# Approximate values from a learned model for known or invented materials

Crystal	Functional	Result
BaSrTi2O6(110) [I4mm] [perovskite (100)]/TiS3(001) [P2_1/m] heterostructure	ML-r2SCAN+rVV10 with HSE06 band edges	conduction band step from TiS3 to BaSrTi2O6 1.67 eV
InBr(010) [Cmcm]/MoTe2(0001) [P6_3/mmc] heterostructure	ML-r2SCAN+rVV10 with HSE06 band edges	conduction band step from MoTe2 to InBr 0.68 eV
Fm-3m MnSe(100) on Fm-3m LiCl(100)	ML-r2SCAN+rVV10 with HSE06 band edges	conduction band step from LiCl to MnSe -2.14 eV
CaWO4(001) [I4_1/a]/MoO3(100) [Pnma] heterostructure	ML-r2SCAN+rVV10 with HSE06 band edges	conduction band step from MoO3 to CaWO4 3.56 eV